Estimates for ideal, clean interfaces

Compound; Functional; Remark; Work of separation [J/m^2]
tetragonal Ti3Ge (110) on a hexagonal Na3As (0001) substrate; ML-predicted r2SCAN+rVV10; this method failed a lab check: work of separation; 0.91
P21/m TaSe3(10-1) on P213 RhSi(100); ML-predicted r2SCAN+rVV10; -; 0.56
R-3m B13C2(01-12) on Fd-3m NdPt2(110); ML-predicted r2SCAN+rVV10; -; 3.67
tetragonal TaO2 (101) on a B1 MgO (100) substrate; ML-predicted r2SCAN+rVV10; this method failed a lab check: work of separation; 1.13
cubic Cs2PtCl6 (100) on a cubic BeSe (100) substrate; ML-predicted r2SCAN+rVV10; -; 0.36
cubic YZn (111) on a trigonal PtSe2 (0001) substrate; ML-predicted r2SCAN+rVV10; -; 2.41
Fd-3m LaRu2(111) on P42/nmc Nb4O5(100); ML-predicted r2SCAN+rVV10; -; 3.58
Ce (001)/W-terminated W2B (001) stack; ML-predicted r2SCAN+rVV10; this method has passed no lab check, and failed one on pairs that react; 3.93